Ni<sub>3</sub>Ru<sub>2</sub>Si (nickel ruthenium silicide) [Cmmm, No. 65] | ML-r2SCAN | enthalpy of formation: -0.1 eV atom⁻¹